# Machine-learning estimates for real and hypothetical materials

Calculations on TiSbTe [P4/nmm, tetragonal] with ML-r2SCAN+D4 yield a predicted E_g of 0.00 eV.
Calculations on a-TiBaTaOx (Ti:Ba:Ta = 68:24:8) with ML-r2SCAN meta-GGA (remark: a learned potential made the glass) yield an ε_s of 22.5.
With ML-r2SCAN meta-GGA, we obtain for HfTaAg2Pd12 [P4/mmm, tetragonal] a predicted E_g of 0.00 eV.
With ML-HSE06 hybrid DFT, we obtain for the hydrogen interstitial (H_i) in zinc fluoride [P42/mnm, tetragonal] (remark: further charges may be stable) a donor level (+/0) above E_v of 5.37 eV.
With ML-r2SCAN+rVV10, we obtain for a-Ti–Si–B–C (17 at.% Ti, 54 at.% Si, 14 at.% B and 15 at.% C, mass density 2.537 g cm⁻³) (remark: a learned potential made the glass) a formation energy per atom (E_form) of 0.06 eV/atom.
With ML-HSE06 hybrid DFT, we obtain for amorphous Si17Sb57Te26 (remark: a learned potential made the glass) a predicted gap without tail states of 1.25 eV.
Calculations on YCr2Ag3Bi6As3 [R-3c] with ML-r2SCAN, quasi-harmonic to first order yield an α_V/3 at 300 K (r2SCAN) of 15.8 ppm/°C.
Calculations on Ni3Sn4 on ZnTe(001) with ML-r2SCAN with HSE06 band edges (remark: this method failed a lab check) yield an electron Schottky barrier of 1.24 eV.
Calculations on GaAs/In0.4375Al0.25Ga0.3125As0.1875Sb0.8125 grown on GaSb(001) with ML-HSE06+SOC (remark: this method failed a lab check) yield a conduction band offset E_c(In0.4375Al0.25Ga0.3125As0.1875Sb0.8125) − E_c(GaAs) of 0.68 eV.
With ML-r2SCAN meta-GGA, we obtain for the (010) surface of TaV5O4 [C2/m] a surface energy σ of 1.71 J/m^2.
With ML-r2SCAN+rVV10 with HSE06 band edges, we obtain for R-3m KNdS2(10-14) on Fddd Ag2SO4(001) (remark: 4f levels left out) a valence band offset E_v(KNdS2) − E_v(Ag2SO4) of 0.67 eV.
Calculations on the (11-20) face of Na5Ca6Zr4Al14Ga21 [P-3, trigonal] with ML-r2SCAN meta-GGA yield a surface energy σ of 0.92 J/m^2.